| Formula | Symmetry | Method | Onset of direct absorption at 10 per μm [eV] |
|---|---|---|---|
| CsK3Ag2Sb2 | P321, trigonal | ML-r2SCAN+rVV10 shifted to the HSE06 gap | 2.2 |